Estimated by a model fitted to DFT

[estimated HSE06] 4H-SiC in P63mc, nearest-neighbor pair of an extra, interstitial Ni atom and H substituting for Si (remark: shallow levels aren't counted): location of ε(+1/0) above the valence band edge = 0.35 eV
[estimated HSE06] ferroelectric orthorhombic HfO2, sulfur at an oxygen site paired with an extra, interstitial beryllium atom (remark: shallow levels aren't counted): +4/+2 charge-state transition energy above the VBM = 1.65 eV
[estimated HSE06] alpha-Al2O3 in R-3c, Mg at a site normally held by Al and a single Nb atom replacing Al side by side (remark: shallow levels aren't counted): ε(0/-1) above the valence band maximum = 5.53 eV
[ML-estimated HSE06] BN in F-43m, Ge_B-W_B pair (remark: shallow levels aren't counted): +2/+1 thermodynamic level (from VBM) = 3.55 eV
[ML-HSE06] zinc-blende GaP, Mn_i defect as a nearest neighbour of the Ga vacancy (remark: shallow levels aren't counted): E(0/-1) − E_VBM = 0.67 eV
[ML-estimated HSE06] zinc-blende ZnTe, F_Te substitutional defect directly beside the Sc-on-Zn substitution (remark: shallow levels aren't counted): 0/-2 level relative to the VBM = 2.15 eV
[estimated HSE06] bixbyite Y2O3, nearest-neighbor pair of a H atom at an interstitial site and La in place of one Y atom (remark: shallow levels aren't counted): thermodynamic +1/-1 level above the valence band = 3.46 eV
[estimated HSE06] alpha-quartz SiO2 in P3221, nearest-neighbor pair of selenium in place of one oxygen atom and a Hf_Si substitution (remark: shallow levels aren't counted): energy of the +2/+1 transition above the valence band top = 1.34 eV
[ML-estimated HSE06] diamond, N on C's site next to interstitial N (remark: shallow levels aren't counted): +1/0 ionization level above the VBM = 0.99 eV
[estimated HSE06] 2H-WSe2 in P63/mmc, Si_Se-Co_i complex (remark: shallow levels aren't counted): transition level for 0/-1 relative to the VBM = 0.7 eV
[ML-HSE06] InGaZnO4 in P2/m, P occupying one O site adjacent to Hf substituting for In, an ordered alloy (remark: shallow levels aren't counted): thermodynamic +6/+4 level above the valence band = 0.9 eV
[ML-estimated HSE06] β-Ga2O3, O_i defect next to interstitial Mn (remark: shallow levels aren't counted): transition level above valence band (+1/0) = 2.86 eV
[ML-predicted HSE06] silicon, Fe interstitial adjacent to an interstitial Na atom (remark: shallow levels aren't counted): ε(+2/+1) − E_V = 0.33 eV
[ML-HSE06] w-AlN, first-neighbour pair formed by a single Mn atom replacing Al and Li at a site normally held by Al (remark: shallow levels aren't counted): (+1/0) level measured from the valence band maximum = 0.75 eV
[surrogate HSE06] monoclinic ZrO2, Fe at a site normally held by Zr with a single C atom replacing O as its nearest neighbour (remark: shallow levels aren't counted): thermodynamic -3/-4 level above the valence band = 4.2 eV
[ML-predicted HSE06] β-Si3N4, B on Si's site next to C on Si's site (remark: shallow levels aren't counted): E(+1/0) − E_VBM = 0.42 eV